According to ML-r2SCAN and r2SCAN+rVV10, Ba3Te2S [P-3m1] has a refractive index anisotropy (Δn) of 0.009.
According to ML-HSE06 hybrid DFT, B1 F4 K1 [Pnma, #62] has a refractive index anisotropy (Δn) of 0.003.